Machine-learning estimates, not calculations

When substitutional C on the P sublattice next to Sr on the In site in zinc-blende InP (F-43m) is calculated with estimated HSE06 (remark: shallow levels aren't counted), the energy of the 0/-2 transition above the valence band top is 0.55 eV.
We ran ML-estimated HSE06 on the As_Si-Ru_Si complex in 4H-SiC (remark: shallow levels aren't counted) and found that its thermodynamic +3/+2 level above the valence band is 0.42 eV.
We ran ML-HSE06 on Zn substituting for W next to a single C atom replacing S in bulk 2H-WS2 (remark: shallow levels aren't counted) and found that its thermodynamic charge transition level (-1/-2) from the valence band is 0.84 eV.
When interstitial K next to interstitial O in alpha-Al2O3 (R-3c) is calculated with estimated HSE06 (remark: shallow levels aren't counted), the energy of the +2/+1 transition above the valence band top is 0.77 eV.
We ran ML-HSE06 on a nearest-neighbor pair of an iron interstitial and platinum in place of one silicon atom in diamond cubic Si (Fd-3m) (remark: shallow levels aren't counted) and found that its +1/0 ionization level above the VBM is 0.46 eV.
We ran ML-HSE06 on a complex of N in place of one O atom and an extra, interstitial Fe atom in hexagonal La2O3 (P-3m1) (remark: shallow levels aren't counted) and found that its +6/+5 level relative to the VBM is 1.22 eV.
When a complex of a H_i interstitial and an extra, interstitial O atom in zinc-blende ZnS (F-43m) is calculated with ML-HSE06 (remark: shallow levels aren't counted), the ε(+1/-1) referenced to the valence band edge is 1.35 eV.
We ran estimated HSE06 on a La atom occupying a Hf site paired with P at an O site in monoclinic HfO2 (remark: shallow levels aren't counted) and found that its transition level above valence band (+2/0) is 2.59 eV.
When a complex of a missing nitrogen atom and a hydrogen atom at an interstitial site in sinoite (Si2N2O) is calculated with estimated HSE06 (remark: shallow levels aren't counted), the (0/-2) level measured from the valence band maximum is 5.37 eV.
We ran ML-HSE06 on one C atom in place of a host O atom directly beside Mo at a site normally held by Hf in HfSiO4 (I41/amd) (remark: shallow levels aren't counted) and found that its (+4/+3) level measured from the valence band maximum is 1.76 eV.
When an Ag atom occupying a Ge site next to B in place of one Si atom in SiGe, ordered as zinc blende (the real alloy is random) is calculated with surrogate HSE06 (remark: shallow levels aren't counted), the -1/-2 thermodynamic level (from VBM) is 0.81 eV.
When a Na atom at an interstitial site beside a K atom at an interstitial site in HfZrO4 (Pc) (an ordered alloy) is calculated with estimated HSE06 (remark: shallow levels aren't counted), the +2/0 level relative to the VBM is 5.05 eV.
When the O vacancy as a nearest neighbour of La at a site normally held by Be in wurtzite BeO (P63mc) is calculated with ML-HSE06 (remark: shallow levels aren't counted), the -1/-2 level, VBM-referenced is 8.31 eV.
We ran surrogate HSE06 on the nearest-neighbour pair of an interstitial H atom and one Cu atom in place of a host W atom in bulk 2H-WSe2 (remark: shallow levels aren't counted) and found that its transition level above valence band (0/-1) is 0.42 eV.
When lanthanum in place of one germanium atom next to a Mg_Ge substitution in α-quartz GeO2 (P3121) is calculated with ML-estimated HSE06 (remark: shallow levels aren't counted), the transition level above valence band (-2/-3) is 4.3 eV.
When a Cl_i interstitial next to interstitial Mn in C (Fd-3m) is calculated with surrogate HSE06 (remark: shallow levels aren't counted), the +3/+2 level, VBM-referenced is 0.02 eV.
We ran ML-predicted HSE06 on Mo on the Zr site beside Mo at a Zr site in monoclinic ZrO2 (P21/c) (remark: shallow levels aren't counted) and found that its thermodynamic -1/-2 level above the valence band is 4.64 eV.
We ran estimated HSE06 on phosphorus on a lattice site paired with the vanadium interstitial in Ge (remark: shallow levels aren't counted) and found that its charge-state transition level (+/0) referenced to the VBM is 0.55 eV.
We ran ML-estimated HSE06 on a pair made of a vanadium interstitial defect and a Na interstitial defect in α-tin(II) oxide (remark: shallow levels aren't counted) and found that its transition level above valence band (+3/+2) is 0.24 eV.
We ran estimated HSE06 on interstitial N next to interstitial N in cubic CaF2 (remark: shallow levels aren't counted) and found that its transition level above valence band (+2/+1) is 3.18 eV.
When the Nb_Al-Fe_i pair in wurtzite AlN is calculated with ML-estimated HSE06 (remark: shallow levels aren't counted), the position of the 0/-1 level above the VBM is 5.11 eV.
When a vacancy on the Mg sublattice and Se occupying one O site side by side in rock-salt MgO is calculated with ML-HSE06 (remark: shallow levels aren't counted), the transition level for +2/+1 relative to the VBM is 1.31 eV.
When the Cl_S-F_S pair in bulk 2H-MoS2 is calculated with ML-estimated HSE06 (remark: shallow levels aren't counted), the transition level above valence band (+1/0) is 0.62 eV.
We ran surrogate HSE06 on Te at a site normally held by As and Ag at a site normally held by Al side by side in zinc-blende AlAs (F-43m) (remark: shallow levels aren't counted) and found that its position of the 0/-1 level above the VBM is 0.77 eV.